Estimates from a network trained on simulations for known or invented materials.

Calculations on the (100) surface of Y3CAs (space group Pm-3m) with ML-r2SCAN+rVV10 yield a surface energy per unit area of 0.92 J/m².